Estimates, from a fitted model

# ML-estimated coefficient of thermal conductivity [W m⁻¹ K⁻¹]; ML-estimated melting temperature [kelvin]; ML-estimated enthalpy of formation [eV per atom]; ML-estimated polycrystalline bulk modulus [GPa]
Tl<sub>9</sub>BiSe<sub>6</sub>: 0.368, 800, -0.34, 27.7
Ti<sub>3</sub>HgTeS<sub>6</sub>: 0.92, 1268, -1.13, 44.8
CuSbSCl<sub>2</sub>: 0.95, 657, -0.65, 35.3
Cu<sub>3</sub>NbS<sub>3.83</sub>Se<sub>0.17</sub>: 3.56, 1405, -0.71, 43.5
H<sub>4</sub>SeO<sub>5</sub>: 1.59, 344, -0.90, 16.9
Rh<sub>0.134</sub>Cr<sub>0.536</sub>Se<sub>2</sub>: 1.89, 1022, -0.46, 39.3
Ti<sub>0.907</sub>Ta<sub>0.1</sub>S<sub>2</sub>: 3.87, 1458, -1.43, 47.6
RbBSe<sub>2</sub>: 1.40, 743, -0.74, 13.9